Estimated by a model fitted to DFT

surrogate HSE06 gives W on Ge's site next to interstitial O in rutile GeO2 (P42/mnm) (remark: shallow levels aren't counted) a E_C − ε(0/-1) of 0.37 eV.
ML-predicted HSE06 gives a nearest-neighbor pair of S substituting for O and Mn substituting for Hf in monoclinic HfO2 (remark: shallow levels aren't counted) a E_C − ε(+5/+4) of 4.56 eV.
ML-estimated HSE06 predicts that magnesium replacing an aluminum atom beside substitutional arsenic on the nitrogen sublattice in 2H-AlN (remark: shallow levels aren't counted) has a transition level below conduction band (+3/+2) of 4.94 eV.
ML-HSE06 predicts that a vacancy on the Zr sublattice in the first coordination shell of the Al_Zr substitutional defect in monoclinic ZrO2 (remark: shallow levels aren't counted) has a -3/-5 level below the conduction band minimum of 2.9 eV.
surrogate HSE06 gives the Hf_In-Mn_In complex in InGaZnO4 (P2/m) (an ordered alloy) (remark: shallow levels aren't counted) a charge transition level (+2/+1) below the conduction band minimum of 2.39 eV.
surrogate HSE06 gives Be on the Hf site paired with W on the Zr site in Hf0.5Zr0.5O2 in hafnia's polar orthorhombic form, with Hf and Zr in alternate (001) planes (remark: shallow levels aren't counted) a E_C − ε(+2/+1) of 4.63 eV.
ML-predicted HSE06 predicts that fluorine substituting for oxygen next to an extra, interstitial carbon atom in cubic Sc2O3 (remark: shallow levels aren't counted) has a transition level below conduction band (+1/-1) of 2.14 eV.
estimated DFT-HSE06 gives substitutional vanadium complexed with substitutional Cd in diamond cubic silicon (remark: shallow levels aren't counted) a (0/−) thermodynamic transition level below the conduction band edge of 0.69 eV.
surrogate HSE06 predicts that an O atom occupying a P site next to Y in place of one Ga atom in zinc-blende GaP (remark: shallow levels aren't counted) has a 0/-1 thermodynamic level below the CBM of 0.85 eV.
estimated HSE06 gives the nearest-neighbour pair of As occupying one In site and Ba substituting for In in cubic InP (F-43m) (remark: shallow levels aren't counted) a +1/0 transition level relative to the CBM (downward) of 0.45 eV.
ML-HSE06 gives an interstitial C atom in the first coordination shell of one P atom in place of a host Si atom in alpha-quartz SiO2 (P3221) (remark: shallow levels aren't counted) a depth of the +1/0 level below the CBM of 3.78 eV.
surrogate HSE06 predicts that Sn on Ga's site next to interstitial Cu in zinc-blende GaAs (F-43m) (remark: shallow levels aren't counted) has a +2/0 thermodynamic level below the CBM of 0.39 eV.